compound & space group & functional & phonon contribution to the Helmholtz free energy (T = 1000 K) [meV atom⁻¹] \\
\hline
tetragonal InCr$_{4}$N$_{5}$ & I4/m & ML-DFT-r2SCAN & -181 \\
K2Ba6Be2O19 & R-3 & ML-DFT-r2SCAN & -284 \\
rhombohedral Ba$_{6}$Re$_{2}$OC$_{6}$ & R-3 & ML-DFT-r2SCAN & -362 \\
orthorhombic V$_{3}$CrO$_{4}$ & P2$_{1}$2$_{1}$2$_{1}$ & ML-r2SCAN+U & -199 \\